{"formula": "BaSrCu2Bi6S12", "sg": "P-1, #2", "xc": "ML-r2SCAN meta-GGA", "static dielectric constant": 66}
{"formula": "a-SiTaOxNy (Si:Ta = 83:17, O:N = 63:37)", "xc": "ML-HSE06 hybrid DFT", "remark": "a learned potential made the glass", "estimated gap with tail states [eV]": 3.30}
{"formula": "CsClO3", "sg": "R3m", "xc": "ML-GW (G₀W₀@r2SCAN)", "estimated band gap [eV]": 9.01}
{"formula": "MgO(100) deposited on MgB9N(10-11)", "xc": "ML-r2SCAN+rVV10", "remark": "this method failed a lab check", "work of separation [J/m²]": 1.23}